Estimated by a model fitted to DFT

{"formula": "3C-SiC", "sg": "F-43m", "case": "Al on C's site next to interstitial Fe", "xc": "estimated hybrid DFT (HSE06)", "complex binding energy (neutral defects, positive = bound) [eV]": 1.78}
{"formula": "diamond cubic Si", "sg": "Fd-3m", "case": "As on Si's site next to interstitial Na", "xc": "surrogate hybrid DFT (HSE06)", "complex binding energy (As_Si⁺ + Na_i⁺ + 2 e⁻ ⇌ (As_Si-Na_i)⁰, positive = bound) [eV]": 0.09}
{"formula": "h-BN", "sg": "P6_3/mmc", "case": "Na_i-C_B complex", "xc": "ML-hybrid DFT (HSE06)", "remark": "shallow levels aren't counted", "(-/2-) CTL above the VBM [eV]": 5.48}
{"formula": "monoclinic HfO2", "case": "Mn_i-V_Hf complex", "xc": "estimated hybrid DFT (HSE06)", "complex binding energy (V_Hf⁰ + Mn_i³⁺ ⇌ (V_Hf-Mn_i)³⁺, positive = bound) [eV]": 4.37}
{"formula": "tetragonal ZrO2", "sg": "P4_2/nmc", "case": "Ag_i diffusion, tetragonal, neutral charge state", "xc": "ML-estimated hybrid DFT (HSE06)", "migration barrier [eV]": 1.35}
{"formula": "hexagonal Co", "sg": "P6_3/mmc", "case": "diffusion of Co-site F via Co vacancies, hcp", "xc": "surrogate DFT (r2SCAN)", "migration barrier [eV]": 0.75}
{"formula": "theta-Al2O3", "sg": "C2/m", "case": "interstitial vanadium paired with a Mo atom occupying an Al lattice site", "xc": "ML-hybrid DFT (HSE06)", "complex binding energy (neutral defects, positive = bound) [eV]": 1.47}
{"formula": "rutile GeO2", "sg": "P4_2/mnm", "case": "K_i-Cd_Ge complex", "xc": "surrogate hybrid DFT (HSE06)", "complex binding energy (Cd_Ge²⁻ + K_i⁺ ⇌ (Cd_Ge-K_i)⁻, positive = bound) [eV]": 1.09}
{"formula": "cubic CdTe", "sg": "F-43m", "case": "Si_i diffusion, zinc-blende, 4+ charge state", "xc": "ML-DFT (r2SCAN)", "migration barrier [eV]": 1.4}
{"formula": "cubic CaF2", "case": "Ti_Ca-As_F complex", "xc": "ML-predicted hybrid DFT (HSE06)", "remark": "shallow levels aren't counted", "(-/2-) CTL above the VBM [eV]": 7.71}
{"formula": "bixbyite In2O3", "sg": "Ia-3", "case": "C on O's site next to interstitial K", "xc": "ML-estimated hybrid DFT (HSE06)", "remark": "shallow levels aren't counted", "(2+/+) CTL above the VBM [eV]": 2.33}
{"formula": "beta-Ga2O3", "sg": "C2/m", "case": "Sr_Ga-Lu_Ga complex", "xc": "surrogate hybrid DFT (HSE06)", "remark": "shallow levels aren't counted", "(0/-) CTL below the CBM [eV]": 3.23}
{"formula": "wurtzite ZnO", "sg": "P63mc", "case": "interstitial H next to interstitial Zn", "xc": "surrogate hybrid DFT (HSE06)", "complex binding energy (neutral defects, positive = bound) [eV]": -0.23}
{"formula": "2H-WSe2", "case": "Li_W-Cl_Se complex", "xc": "estimated hybrid DFT (HSE06)", "complex binding energy (Cl_Se⁺ + Li_W³⁻ ⇌ (Cl_Se-Li_W)²⁻, positive = bound) [eV]": 2.16}
{"formula": "wurtzite GaN", "sg": "P63mc", "case": "Sc on Ga's site next to Sr on Ga's site", "xc": "ML-estimated hybrid DFT (HSE06)", "complex binding energy (neutral defects, positive = bound) [eV]": 0.06}
{"formula": "cubic ZnSe", "sg": "F-43m", "case": "Fe_i diffusion, zinc-blende, 2+ charge state", "xc": "ML-estimated DFT (r2SCAN)", "migration barrier [eV]": 0.56}
{"formula": "InGaZnO4", "sg": "P2/m", "case": "P on In's site next to W on In's site, an ordered alloy", "xc": "ML-predicted hybrid DFT (HSE06)", "complex binding energy (Fermi level in the middle of the gap, positive = bound) [eV]": -0.89}
{"formula": "α-quartz SiO2", "case": "V_Si-Mg_Si complex", "xc": "estimated hybrid DFT (HSE06)", "complex binding energy (Mg_Si²⁻ + V_Si³⁻ ⇌ (Mg_Si-V_Si)⁵⁻, positive = bound) [eV]": -2.24}
{"formula": "rhombohedral LaAlO3", "sg": "R-3c", "case": "B on La's site next to Fe on Al's site", "xc": "ML-predicted hybrid DFT (HSE06)", "remark": "shallow levels aren't counted", "(-/3-) CTL above the VBM [eV]": 4.57}
{"formula": "HfZrO4", "sg": "Pc", "case": "P on Zr's site next to Y on Hf's site, an ordered alloy", "xc": "ML-predicted hybrid DFT (HSE06)", "complex binding energy (P_Zr⁺ + Y_Hf⁰ ⇌ (P_Zr-Y_Hf)⁺, positive = bound) [eV]": 0.65}
{"formula": "diamond-cubic Ge", "sg": "Fd-3m", "case": "interstitial H next to interstitial Li", "xc": "surrogate hybrid DFT (HSE06)", "complex binding energy (neutral defects, positive = bound) [eV]": 1.44}
{"formula": "tetragonal ZrSiO4", "sg": "I4_1/amd", "case": "Y_Zr-Nb_Zr complex", "xc": "ML-predicted hybrid DFT (HSE06)", "complex binding energy (neutral defects, positive = bound) [eV]": 3.87}
{"formula": "zircon-type HfSiO4", "case": "F_O-Ag_Si complex", "xc": "ML-hybrid DFT (HSE06)", "complex binding energy (neutral defects, positive = bound) [eV]": 6.52}
{"formula": "cubic InP", "sg": "F-43m", "case": "Al_i diffusion, zinc-blende, 3+ charge state", "xc": "ML-predicted hybrid DFT (HSE06)", "migration barrier [eV]": 1.45}
{"formula": "cubic Sc2O3", "sg": "Ia-3", "case": "Cr_i-Nb_Sc complex", "xc": "surrogate hybrid DFT (HSE06)", "complex binding energy (Nb_Sc⁰ + Cr_i⁰ ⇌ (Nb_Sc-Cr_i)⁰, positive = bound) [eV]": 0.94}
{"formula": "rutile SnO2", "sg": "P42/mnm", "case": "F on O's site next to S on O's site", "xc": "estimated hybrid DFT (HSE06)", "complex binding energy (neutral defects, positive = bound) [eV]": 0.25}
{"formula": "beta-Si3N4", "case": "Sn_Si-Be_Si complex", "xc": "ML-predicted hybrid DFT (HSE06)", "complex binding energy (Be_Si⁻ + Sn_Si⁰ ⇌ (Be_Si-Sn_Si)⁻, positive = bound) [eV]": 0.21}
{"formula": "2H-WS2", "sg": "P6_3/mmc", "case": "In_W-Ge_W complex", "xc": "estimated hybrid DFT (HSE06)", "complex binding energy (neutral defects, positive = bound) [eV]": 0.04}